Machine-learning estimates for possibly hypothetical materials:

La3SiN3 [#129] | ML-r²SCAN | shear modulus 60 GPa
KPr(SeO4)2 [#62] | ML-r²SCAN | shear modulus 21.1 GPa
ZnSrTa2O7 [Immm] | ML-r2SCAN+rVV10 | shear modulus 93 GPa
BiNbO3(O2) [P21/c] | ML-r2SCAN+rVV10 | shear modulus 60 GPa
AlTi4N2S [#187] | ML-PBEsol | shear modulus 124 GPa
Y2Co [P-1] | ML-r²SCAN | shear modulus 18.8 GPa
Ca3GdSb4 [Fm-3m] | ML-r²SCAN | shear modulus 19.6 GPa
BaAlO(BO3) [#115] | ML-r²SCAN | shear modulus 29.4 GPa